Predictions of a model fitted to DFT for materials that may not exist.

When 1L PbI2 in contact with TaN(110) is calculated with ML-r2SCAN+rVV10, the unrelaxed work of separation is 2.4 J/m².

When 1L SnSe in contact with Ag(111) is calculated with ML-r2SCAN+rVV10, the unrelaxed work of separation is 0.9 J/m².

We ran ML-r2SCAN+rVV10 on monolayer HfS2 on TiC(100) and found that its unrelaxed work of separation is 0.5 J/m².

We ran ML-r2SCAN+rVV10 on 1L phosphorene in contact with Re(0001) and found that its unrelaxed work of separation is 3.8 J/m².

We ran ML-r2SCAN+rVV10 on 1L SnS in contact with CoSi2(111) and found that its unrelaxed work of separation is 0.8 J/m².

When 1L MoSi2N4 in contact with RuO2(110) is calculated with ML-r2SCAN+rVV10, the unrelaxed work of separation is 0.4 J/m².

We ran ML-r2SCAN+rVV10 on 1L Sb2Te3 in contact with Ta(100) and found that its unrelaxed work of separation is 4.8 J/m².

When 1L GaSe in contact with PtTe2 is calculated with ML-r2SCAN+rVV10, the unrelaxed work of separation is 0.2 J/m².

When 1L WSSe (S side down) in contact with Ru(10-11) is calculated with ML-r2SCAN+rVV10, the unrelaxed work of separation is 1.6 J/m².

When 1L HfSe2 in contact with RuAl(110) is calculated with ML-r2SCAN+rVV10, the unrelaxed work of separation is 1.2 J/m².

We ran ML-r2SCAN+rVV10 on 1L InSe in contact with Fe(110) and found that its unrelaxed work of separation is 2.3 J/m².

We ran ML-r2SCAN+rVV10 on 1L PtTe2 in contact with NiTe2 and found that its unrelaxed work of separation is 0.4 J/m².